Surrogate-model predictions

With ML-r2SCAN+rVV10, we obtain for tetragonal CuGaTe2(110)/antifluorite Na2Te(111) a work of separation (WoS) of 0.3 J/m^2.
With ML-r2SCAN+rVV10, we obtain for Pm-3m Fe4N(111) on C2/m Nb6C5(021) a work of separation (WoS) of 3.9 J/m^2.
With ML-r2SCAN+rVV10, we obtain for orthorhombic SiS2(110)/rhombohedral BaTiO3(11-20) a work of separation (WoS) of 0.3 J/m^2.
Calculations on Fm-3m Ag(110) on P63/mmc BaAgP(0001) with ML-r2SCAN+rVV10 (remark: this method failed a lab check: work of separation) yield a work of separation (WoS) of 0.8 J/m^2.
With ML-r2SCAN+rVV10, we obtain for cubic AuZn(100)/tetragonal TaO2(110) a work of separation (WoS) of 1.5 J/m^2.
With ML-r2SCAN+rVV10, we obtain for cubic TaIr3(100)/hexagonal SrPd5(0001) a work of separation (WoS) of 5.5 J/m^2.
With ML-r2SCAN+rVV10, we obtain for hexagonal Ru7B3(10-10)/bcc Mo(110) a work of separation (WoS) of 5.4 J/m^2.
Calculations on bcc Li(110)/tetragonal V5Si3(101) with ML-r2SCAN+rVV10 yield a work of separation (WoS) of 2.1 J/m^2.
With ML-r2SCAN+rVV10, we obtain for Imm2 Cu2GeTe3(010) on P42/mnm GeO2(100) (remark: this method failed a lab check: work of separation) a work of separation (WoS) of 0.4 J/m^2.
Calculations on rock-salt KF(100)/cubic Li3Sb(100) with ML-r2SCAN+rVV10 yield a work of separation (WoS) of 0.6 J/m^2.
With ML-r2SCAN+rVV10, we obtain for tetragonal Mo5Ge3(100)/fcc Cu(111) a work of separation (WoS) of 2.3 J/m^2.
Calculations on β-W(100)/CsCl-type NdHg(110) with ML-r2SCAN+rVV10 yield a work of separation (WoS) of 3.1 J/m^2.
Calculations on tetragonal ZrO2(001)/cubic CuCl(110) with ML-r2SCAN+rVV10 yield a work of separation (WoS) of 0.9 J/m^2.
With ML-r2SCAN+rVV10, we obtain for cubic YbHg(100)/orthorhombic Pt3Ge2(101) a work of separation (WoS) of 3.1 J/m^2.
With ML-r2SCAN+rVV10, we obtain for the Pd(001)–YB-terminated aluminium diboride-type YB2(11−21) interface (remark: this method has passed no lab check, and failed one on pairs that react) an interfacial cleavage energy of 4 J/m^2.
Calculations on the Na(110)–ilmenite-type MgTiO3(0001) interface with ML-r2SCAN+rVV10 (remark: this method failed a lab check: a work of adhesion's change between two substrates) yield an interfacial cleavage energy of 1 J/m^2.
With ML-r2SCAN+rVV10, we obtain for Sr(001) on Mg-ended KMgF3(001) (cubic perovskite structure) (remark: this method failed a lab check: a work of adhesion's change between two substrates) an interfacial cleavage energy of 0.4 J/m^2.
Calculations on P-6m2 NbN(10-10) on Fd-3m Ge(111) with ML-r2SCAN+rVV10 (remark: this method failed a lab check: work of separation) yield a work of separation (WoS) of 1.4 J/m^2.
With ML-r2SCAN+rVV10, we obtain for I4/mcm Zr2Ni(211) on R-3m PdCoO2(01-12) a work of separation (WoS) of 4.2 J/m^2.
Calculations on P42/mnm TiO2(101) on R-3m AgScO2(0001) with ML-r2SCAN+rVV10 yield a work of separation (WoS) of 0.7 J/m^2.
Calculations on phase III KNO3(11-20)/trigonal SrMg2Bi2(0001) with ML-r2SCAN+rVV10 yield a work of separation (WoS) of 0.5 J/m^2.
Calculations on Cmcm ZrSi2(001) on Fm-3m Cu(100) with ML-r2SCAN+rVV10 yield a work of separation (WoS) of 2.9 J/m^2.
Calculations on P63/mmc Ru(10-10) on I4/mmm Pt2Si(101) with ML-r2SCAN+rVV10 yield a work of separation (WoS) of 3.7 J/m^2.
With ML-r2SCAN+rVV10, we obtain for hexagonal NbAu2(11-20)/cubic CaSe(100) (remark: this method failed a lab check: work of separation) a work of separation (WoS) of 1.3 J/m^2.